A fitted model's guesses for real and hypothetical materials (not calculations).

We ran ML-r2SCAN on Tm7TiNb7Ga9Sn2 in Cmmm and found that its elastic constant C44 is 67.9 GPa.
We ran ML-r2SCAN+rVV10 on Rb3H9Al3NO14P3 in Cc, #9 and found that its elastic constant C44 is 20.4 GPa.
When Cu2FeTlO4 in P-3m1, #164 is calculated with ML-r2SCAN+U, the elastic constant C44 is 10.3 GPa.
When Zr2AlN MAX phase is calculated with ML-r2SCAN, the elastic constant C44 is 113.7 GPa.
When Y2BiSb in Immm, #71 is calculated with ML-r2SCAN+rVV10, the elastic constant C44 is 30.5 GPa.
We ran ML-r2SCAN+rVV10 on Bi4Sb2Te6S5O in P-1 and found that its elastic constant C44 is 13.4 GPa.
When Ca3RhAu2Al3 in Immm, #71 is calculated with ML-r2SCAN, the elastic constant C44 is 34.6 GPa.
We ran ML-r2SCAN on Ca3NiIn5 in P-62m, #189 and found that its elastic constant C44 is 40.8 GPa.
We ran ML-r2SCAN on ordered BaMg0.8Zn0.2 in P4/mmm, #123 and found that its elastic constant C44 is 17.7 GPa.
When ZrTl2 in Cmmm is calculated with ML-r2SCAN, the elastic constant C44 is 33.0 GPa.
We ran ML-r2SCAN+U on TcGeTeO6 in P-31c, #163 and found that its elastic constant C44 is 91.7 GPa.
We ran ML-r2SCAN on Hf2Ti2C3 in C2/m, #12 and found that its elastic constant C44 is 150.9 GPa.
When YMg2AlSn in I4mm, #107 is calculated with ML-r2SCAN, the elastic constant C44 is 24.6 GPa.
When BaNa2O2 in I4_1/amd, #141 is calculated with ML-r2SCAN, the elastic constant C44 is 24.2 GPa.
We ran ML-r2SCAN+rVV10 on Ag2SnSe2Te in Cmc21 and found that its elastic constant C44 is 8.0 GPa.
When NiTeO4 in I41md is calculated with ML-r2SCAN+U, the elastic constant C44 is 90.8 GPa.
When RbDy2Ag3Se5 in Cmcm, #63 is calculated with ML-r2SCAN+rVV10, the elastic constant C44 is 21.3 GPa.
We ran ML-r2SCAN on Nb2MnMg in P4/mmm, #123 and found that its elastic constant C44 is 66.2 GPa.
When Zn3AlAs3 in P3m1, #156 is calculated with ML-r2SCAN+rVV10, the elastic constant C44 is 24.9 GPa.
When NiCo2S6 in P-31m, #162 is calculated with ML-r2SCAN+rVV10, the elastic constant C44 is 23.7 GPa.
We ran ML-r2SCAN on MnZn5 in I4/mcm, #140 and found that its elastic constant C44 is 48.8 GPa.
We ran ML-r2SCAN on Tl4PS3 in I4/mmm, #139 and found that its elastic constant C44 is 16.6 GPa.
We ran ML-r2SCAN on Sr20La15Zn3Ru2 in I4/mmm, #139 and found that its elastic constant C44 is 11.7 GPa.
We ran ML-r2SCAN on Ca4CdInAs2N2 in I4/mmm, #139 and found that its elastic constant C44 is 45.9 GPa.